Machine-learning estimates, not calculations

We ran ML-estimated DFT-HSE06 on K_Mo–Ta_Mo in molybdenite (moly disulfide) (P63/mmc, #194) (remark: shallow levels aren't counted) and found that its transition level ε(0/-) measured from the VBM is 0.44 eV.
We ran surrogate DFT-r2SCAN on Ti-vacancy-assisted migration of Ti-site Mg in C54 titanium disilicide (Fddd, #70) and found that its migration barrier is 4.17 eV.
When Mo_Hf–Te_O in polar orthorhombic hafnium(IV) oxide (Pca21, #29) is calculated with surrogate DFT-HSE06 (remark: shallow levels aren't counted), the transition level ε(-/2-) measured down from the CBM is 1.17 eV.
We ran ML-estimated DFT-r2SCAN on Zr interstitial migration in diamond-cubic carbon (Fd-3m, #227) (q=+2) and found that its migration barrier is 2.91 eV.
When As_Si–Mg_Si in zinc-blende SiGe (compositionally ordered alloy) is calculated with ML-estimated DFT-HSE06, the binding energy for (As_Si–Mg_Si)⁰ formed from As_Si⁺ + Mg_Si⁻ (energy cost of separating the pair) is 0.39 eV.
We ran ML-DFT-HSE06 on Sb_Mg–Ti_Mg in magnesium monoxide (remark: shallow levels aren't counted) and found that its transition level ε(2+/+) measured from the VBM is 4.44 eV.
When P_Ga–Ti_Ga in monoclinic gallium sesquioxide is calculated with ML-DFT-HSE06, the binding energy for E_F at the CBM (energy cost of separating the pair) is 0.11 eV.
When Hf_Si–Se_O in alpha-quartz silicon(IV) oxide (P3221, #154) is calculated with estimated DFT-HSE06, the binding energy for (Hf_Si–Se_O)⁰ formed from Hf_Si⁰ + Se_O⁰ (energy cost of separating the pair) is 0.08 eV.
We ran ML-estimated DFT-HSE06 on Ag_Si–O_i in elemental silicon (remark: shallow levels aren't counted) and found that its transition level ε(0/-) measured from the VBM is 0.79 eV.
When a pair made of substitutional P on the C site and the vanadium interstitial in 4H-carborundum is calculated with surrogate DFT-HSE06, the binding energy for E_F at the CBM (energy cost of separating the pair) is 0.8 eV.
When Ge-vacancy-assisted migration of Ge-site P in germanium (q=+1) is calculated with ML-estimated DFT-r2SCAN, the migration barrier is 1.35 eV.
We ran ML-DFT-HSE06 on Si on Al's site next to interstitial Li in alpha-Al2O3 (R-3c) and found that its binding energy for E_F at the VBM (energy cost of separating the pair) is -0.36 eV.
When O on Sc's site next to interstitial Cl in cubic Sc2O3 (Ia-3) is calculated with estimated DFT-HSE06 (remark: shallow levels aren't counted), the transition level ε(3+/2+) measured from the VBM is 0.28 eV.
We ran estimated DFT-HSE06 on Sc_Al–Se_N in aluminium nitride (remark: shallow levels aren't counted) and found that its transition level ε(0/-) measured down from the CBM is 0.03 eV.
When Cu migration by the vacancy mechanism in BAs (F-43m) (zinc-blende, on B's site, paired with a vacancy of B, charge 0) is calculated with ML-estimated DFT-HSE06, the migration barrier is 3.13 eV.
When Be_Ga–Re_Ga in gallium monoarsenide is calculated with ML-predicted DFT-HSE06, the binding energy for (Be_Ga–Re_Ga)⁻ formed from Be_Ga⁻ + Re_Ga⁰ (energy cost of separating the pair) is 0.03 eV.
We ran ML-DFT-HSE06 on Cl_O–Y_Zn in zinc monoxide and found that its binding energy for E_F at midgap (energy cost of separating the pair) is -0.66 eV.
We ran ML-predicted DFT-r2SCAN on Ag migration by the vacancy mechanism in NiSi2 (Fm-3m) (fluorite-type, on Si's site, paired with a vacancy of Si) and found that its migration barrier is 1.79 eV.
When S on O's site next to Y on In's site in bixbyite In2O3 (Ia-3) is calculated with ML-estimated DFT-HSE06 (remark: shallow levels aren't counted), the transition level ε(2+/0) measured down from the CBM is 0.95 eV.
When W_In–Zn_In in indium monophosphide is calculated with ML-estimated DFT-HSE06, the binding energy for E_F at midgap (energy cost of separating the pair) is 0.59 eV.
When Sn interstitial migration in hexagonal lanthanum sesquioxide (P-3m1, #164) (q=+2) is calculated with ML-estimated DFT-HSE06, the migration barrier is 1.17 eV.
We ran estimated DFT-HSE06 on P_Si–S_N in beta-trisilicon tetranitride (P63/m, #176) (remark: shallow levels aren't counted) and found that its transition level ε(0/2-) measured from the VBM is 4.48 eV.
When Fe_Zr–In_Zr in m-zirconium(IV) oxide is calculated with ML-estimated DFT-HSE06, the binding energy for (Fe_Zr–In_Zr)³⁻ formed from Fe_Zr²⁻ + In_Zr⁻ (energy cost of separating the pair) is -0.28 eV.
We ran ML-predicted DFT-r2SCAN on K interstitial migration in tetragonal tin(II) oxide (P4/nmm, #129) (q=+1) and found that its migration barrier is 0.53 eV.